Output of a DFT surrogate:

compound & symmetry & system & functional & remark & result \\
\hline
amorphous In44Cu42Sn14 oxide & - & - & ML-r²SCAN+rVV10 & a learned potential made the glass & Young's modulus 101 GPa \\
Ca2 O5 P2 & No. 14 & - & ML-DFT (r2SCAN) & - & hole effective mass m$_{h}$* 1.9 m0 \\
Bi8 Cu1 Nb1 O27 Ti6 & No. 14 & - & ML-DFT (r2SCAN) & - & average electron effective mass 1.3 m0 \\
As1 H2 O4 Tl1 & No. 122 & - & ML-hybrid DFT (HSE06) & - & estimated energy band gap 5.3 eV \\
C1 Ta1 & No. 166 & - & ML-PBEsol + spin-orbit coupling & - & bulk resistivity at room temperature 22 μΩ·cm \\
Ca1 Mn1 Sb3 & No. 57 & Ca–Sb antisite pair, charge: 0 & ML-DFT (r2SCAN) & - & E$_{f}$ (close antisite pair) 1.7 eV \\
2L-OClSe$_{3}$ & - & - & ML-r²SCAN+rVV10 & this method failed a lab check & work of separation 0.25 J/m2 \\
Ag4 Cl6 F1 Mn1 & No. 216 & - & ML-r²SCAN+U & - & estimated energy band gap 0.0 eV \\
Si1 Te2 & No. 199 & (100) slab & ML-r²SCAN+rVV10 & - & specific surface energy 0.3 J/m2 \\
non-crystalline yttrium lanthanum tellurium oxide (La/(Y+La+Te) = 0.31, Te/(Y+La+Te) = 0.13) & - & - & ML-hybrid DFT (HSE06) & a learned potential made the glass & estimated energy gap including band tails 4.3 eV \\
P-3m1 Sc2C(0001) on P-3m1 MgBr2(0001) & - & - & ML-r²SCAN+rVV10 with HSE06 band edges & this method failed a lab check & electron barrier height 0.6 eV \\
Ti2V6BiO19 & R3 & - & ML-r²SCAN+U & without LO-TO splitting & maximum zone-center phonon frequency (no LO-TO splitting) 977 cm-1 \\
OsInGa2 & P42nm & - & ML-r²SCAN+rVV10 & - & average electron effective mass 0.9 m0 \\
amorphous Ta28Hf26Ti25Ge21 oxide & - & - & ML-r²SCAN+rVV10 & a learned potential made the glass & mass density 6.5 g cm⁻³ \\
largely disordered LaY on amorphous HfO2 with 7 O/nm² between them & - & - & ML-DFT (r2SCAN) & a learned potential made the glass & unrelaxed interfacial separation energy per unit area 3.7 J/m2 \\
Ag3AuTe2 & I4132 & - & ML-DFT (r2SCAN) & - & average electron effective mass 0.19 m0 \\
Al5 Ba2 S14 Y3 & No. 131 & - & ML-r²SCAN, quasi-harmonic to first order & - & mean linear thermal expansion coefficient at room temperature from r2SCAN 10 ×10⁻⁶ K⁻¹ \\
SmSF(001) on a trigonal GeO$_{2}$(10$\bar{1}$0) substrate & - & - & ML-r²SCAN+rVV10 with HSE06 band edges & 4f levels left out & valence band lineup (film measured from the substrate) 2.2 eV \\
Cu3 Ir6 Ni3 Rh6 Sb16 & No. 123 & - & ML-DFT (r2SCAN) & - & Drude plasma frequency 3.2 eV \\
LuZr on amorphous HfO2 with 4.5 O/nm² between them & - & - & ML-DFT (r2SCAN) & a learned potential made the glass; this method failed a lab check & effective workfunction Φ$_{eff}$ 3.4 eV \\
Al2 C2 Ti3 & No. 166 & - & ML-DFT (r2SCAN) & - & bulk elastic modulus 149 GPa \\
Co$_{3}$O$_{4}$(100) on a Ca$_{3}$GeO(110) substrate & - & - & ML-r²SCAN+rVV10 with HSE06 band edges & - & valence band lineup (film measured from the substrate) -2.1 eV \\
Ag5 Cu3 & No. 140 & (102) slab & an ML model of the study of adsorption in HSE06+D4 (starting from r²SCAN's structures) & - & HSE06+D4 adsorption energy of fluorine -0.4 eV \\
non-crystalline Te-Se-Ge (36 at.% Se and 26 at.% Ge, balance Te) & - & - & ML-DFT (r2SCAN) & a learned potential made the glass & low-frequency dielectric constant 15 \\
Ge4 Lu4 Ni1 O22 Zn7 & No. 2 & at 300 K & ML-DFT (r2SCAN) & - & lattice thermal conductivity κ$_{l}$ in the absence of isotopic disorder 5 W/m-K \\
Cu2 Y1 & No. 191 & (0001) slab & ML-DFT (r2SCAN) & - & specific surface energy 1.4 J/m2 \\
Fm-3m Al(100) on I4/mmm Sr2ZnN2(001) & - & - & ML-r²SCAN+rVV10 with HSE06 band edges & this method failed a lab check & electron barrier height 0.9 eV \\
non-crystalline hafnium lutetium lanthanum oxide (Lu/(Hf+Lu+La) = 0.3, La/(Hf+Lu+La) = 0.2) & - & - & ML-DFT (r2SCAN) & a learned potential made the glass & low-frequency dielectric constant 19 \\
InAlP (In fraction 0.6875)–In$_{0.125}$Ga$_{0.875}$As$_{0.875}$P$_{0.125}$ heterointerface, (110) orientation, at the in-plane lattice constant of GaAs & - & - & ML-HSE06 + spin-orbit coupling & this method failed a lab check & valence band lineup (first layer measured from the second layer) -0.5 eV \\
VPd$_{2}$/β-Ga$_{2}$O$_{3}$($\bar{2}$01) interface & - & - & ML-r²SCAN with HSE06 band edges & this method failed a lab check & electron barrier height 0.1 eV \\
Ga2Cu2Ni2W5Au4 & P-4m2 & - & ML-DFT (r2SCAN) & - & E$_{form}$ 0.0 eV per atom \\
Sn2Ti3O8 & C2/m & Sn migration by the vacancy mechanism, charge: 2, path: the easiest & ML-HSE06 on a learned potential's paths & - & diffusion barrier 0.9 eV \\